{"compound": "monoclinic AgSbS2", "space_group": "C2/c", "system": "Sb self-interstitial, in the growth that favours it most", "method": "ML-r2SCAN with HSE06 band edges", "remark": "further charges may be stable", "energy of defect formation with the Fermi level at the gap centre [eV]": 1.91}
{"compound": "monoclinic CdFe2Te4 (010) surface", "space_group": "Pc", "method": "ML-r2SCAN", "surface formation energy [J/m2]": 0.23}